Machine-learning estimates, not calculations

With ML-predicted r2SCAN+rVV10, we obtain for Pm-3n W(110) on Fm-3m MgO(100) (remark: this method failed a lab check: work of separation) a work per unit area to separate the interface into two free surfaces of 1 J m⁻².
Calculations on a Pm-3m PdCu3(111)/C2/m magnesium metavanadate (10-1) stack with ML-predicted r2SCAN+rVV10 (remark: this method failed a lab check: work of separation) yield a work per unit area to separate the interface into two free surfaces of 1 J m⁻².
With ML-predicted r2SCAN+rVV10, we obtain for a Cmcm hafnium digermanide (001)/P6/mmm vanadium diboride (10-11) stack a work per unit area to separate the interface into two free surfaces of 2.4 J m⁻².
Calculations on an Im-3m cesium(100)/Im-3m niobium(100) stack with ML-predicted r2SCAN+rVV10 yield a work per unit area to separate the interface into two free surfaces of 0.7 J m⁻².